Estimates, from a fitted model

Columns: ML-estimated energy gap [electron-volts]; ML-estimated incompressibility [GPa]; ML-estimated volume per atom [Å³ per atom]
C2/m Mg0.21Ga1.79O3: 5.1 187 10.48
CuHgS4SnTl: 1.2 46.0 23.9
Cs2K2S4Ti: 3.0 17.4 33.5
CrGdCu0.96In0.04S3: 1.2 82 18.14
Ag2S2Sr: 2.1 57 22.1
Cd0.85Zn0.15Ga2Se4: 2.4 42.9 25.1
I-42d CuI2NaSe4: 1.6 19.4 30.3
Sn0.01Sb1.99Te3: 0.27 35.1 31.9
BaZnTeO: 2.6 48.6 24.8
ZnSc2S2.3Se1.7: 1.7 77 21.9
CoO21Pb8Sn6: 2.6 106 14.21
Cu0.92Ni0.08Zn3InS5: 2.3 70 20.4
CdS4SrTi: 2.2 40.8 23.9
Ibam TaBS4: 1.9 31.9 19.84
Zn0.79Mg0.21O: 3.7 135 11.98
LaPSe2O8: 5.6 58 14.12
LiRbSe2Zn: 3.0 31.9 24.5
Cs2OSe8: 1.9 11.7 32.1
BaGdTe3Zn: 1.6 33.4 32.9
Fm-3m Cs2WO2.28Cl3.72: 3.4 12.4 27.2
I4/mmm Ca1.67Sm0.33CoO4: 1.2 135 12.06
MnSb1.96P0.04Se4: 0.61 27.9 26.3
Cd3Te1.94S0.06MoO10: 3.8 52 14.95
O4PrSb: 3.8 140 13.54